Calculated results with some random noise added

approximate HSE06 gives Nb on the Hf sublattice in the first coordination shell of La on the Hf sublattice in monoclinic HfO2 a +1/0 thermodynamic level below the CBM of 4.71 eV.